Cu2BaSr4O8 [I4/mmm]; ML-r2SCAN; CBM effective mass 0.83 m_0
Nb3Ra4LiO12 [Im-3m]; ML-r2SCAN; CBM effective mass 0.93 m_0
C6H6OS4 [Cc]; ML-r²SCAN+rVV10; CBM effective mass 4.8 m_0
Ba7ZrB6O18 [R-3]; ML-r2SCAN; CBM effective mass 4.0 m_0
ScSi2TaO8 [I-4m2]; ML-r2SCAN; CBM effective mass 2.74 m_0
Ba2Zn(BO3)2 [R-3m]; ML-r2SCAN; CBM effective mass 0.47 m_0
HgFe6Cd4Mg2Te16 [Cc]; ML-r²SCAN+rVV10; CBM effective mass 4.0 m_0
Ag2SrF4 [R-3]; ML-r2SCAN; CBM effective mass 0.60 m_0
K2HgF4 [Fd-3m]; ML-r²SCAN+rVV10; CBM effective mass 0.68 m_0
Ge3O5 [P2/c]; ML-r²SCAN+U; CBM effective mass 0.74 m_0
NaBiF4 [P4/mmm]; ML-r2SCAN; CBM effective mass 0.62 m_0
AlNaFr2P2 [Ibam]; ML-r²SCAN+rVV10; CBM effective mass 0.28 m_0